| Formula | Functional | Electron barrier [eV] |
|---|---|---|
| cobalt aluminide (110)/pseudobrookite-type tantalum(V) nitride (110) interface | ML-r2SCAN+rVV10 with HSE06 band edges | 0.39 |
| potassium(110)/rock salt-type sodium chloride (110) interface | ML-r2SCAN+rVV10 with HSE06 band edges | 0.96 |
| rhodium(111)/fluorite-type lead fluoride (110) interface | ML-r2SCAN+rVV10 with HSE06 band edges | 2.71 |
| Ni(001) on AlN(11−20) (wurtzite structure) | ML-r2SCAN+rVV10 with HSE06 band edges | 3.09 |
| Nb(110) on BiOCl(001) (matlockite structure) | ML-r2SCAN+rVV10 with HSE06 band edges | -0.09 |
| calcium(001)/B-type pentoxide-type tantalum pentoxide (111) interface | ML-r2SCAN+rVV10 with HSE06 band edges | 0.39 |
| gold(111)/orthorhombic perovskite-type strontium hafnate (001) interface | ML-r2SCAN+rVV10 with HSE06 band edges | 2.86 |
| Cd(0001) on Sr-ended SrHfO3(101) (orthorhombic perovskite structure) | ML-r2SCAN+rVV10 with HSE06 band edges | 2.71 |